Calculated results with some random noise added

approximate HSE06 run on monoclinic HfO2 (P21/c), nearest-neighbor pair of Sc replacing a Hf atom and a La_Hf substitution finished: reaction energy gain for La_Hf(-1) + Sc_Hf(-1) → La_Hf–Sc_Hf(-2) = -0.07 eV